Machine-learning estimates, not calculations

| Crystal | Theory | Remark | Work of separation [J/m²] |
|---|---|---|---|
| R-3m KLuS2(10-14) on P-4m2 AlInAs2(100) [zincblende (110)] | ML-estimated r²SCAN+rVV10 | - | 0.6 |
| Im-3m Cs(110) on Im-3m Ta(100) | ML-estimated r²SCAN+rVV10 | - | 0.7 |
| P4/mmm NbRu (101)/I4/mmm KrF2 (112) interface | ML-estimated r²SCAN+rVV10 | this method failed a lab check: work of separation | 6 |
| Pnnm NiSb2(101) on P6/mmm TaB2(10-12) | ML-estimated r²SCAN+rVV10 | - | 2.3 |